Crystal & Method & Remark & Unrelaxed work of adhesion [J m-2] \\
\hline
a-Al$_{2}$O$_{3}$/crystalline Zr$_{3}$Tc interface & ML-r2SCAN meta-GGA & a learned potential made the glass & 3.77 \\
a-ZrO$_{2}$/crystalline Al$_{3}$Mo interface & ML-r2SCAN meta-GGA & a learned potential made the glass & 2.09 \\
a-Al$_{2}$O$_{3}$/Ni$_{3}$W interface & ML-r2SCAN meta-GGA & a learned potential made the glass & 1.51 \\
a-ZrO$_{2}$/crystalline Be$_{3}$Ba interface & ML-r2SCAN meta-GGA & a learned potential made the glass & 2.80 \\
a-HfO$_{2}$/Sb$_{3}$Sr interface & ML-r2SCAN meta-GGA & a learned potential made the glass & 1.36 \\
a-HfSiO$_{4}$/Pd$_{3}$W interface, with 7 interfacial O atoms per nm² & ML-r2SCAN meta-GGA & a learned potential made the glass & 1.40 \\
a-Al$_{2}$O$_{3}$/BaSi interface & ML-r2SCAN meta-GGA & a learned potential made the glass & 1.77 \\
a-Al$_{2}$O$_{3}$/Ru$_{3}$Ga interface & ML-r2SCAN meta-GGA & a learned potential made the glass & 1.19 \\
a-SiO$_{2}$/crystalline MoNbC$_{2}$ interface & ML-r2SCAN meta-GGA & a learned potential made the glass & 0.65 \\
a-SiO$_{2}$/La$_{3}$Sr interface & ML-r2SCAN meta-GGA & a learned potential made the glass & 3.02 \\
a-HfO$_{2}$/TlW interface, with 4.5 interfacial O atoms per nm² & ML-r2SCAN meta-GGA & a learned potential made the glass & 1.93 \\
a-SiO$_{2}$/Ir$_{3}$Ta interface & ML-r2SCAN meta-GGA & a learned potential made the glass & 1.03 \\
a-ZrO$_{2}$/Tl$_{3}$Si interface & ML-r2SCAN meta-GGA & a learned potential made the glass & 0.47 \\
a-SiO$_{2}$/GaRu interface & ML-r2SCAN meta-GGA & a learned potential made the glass & 0.17 \\
a-HfSiO$_{4}$/WPb interface & ML-r2SCAN meta-GGA & a learned potential made the glass & 0.21 \\
In3Si on amorphous ZrO2 & ML-r2SCAN meta-GGA & a learned potential made the glass & 0.65 \\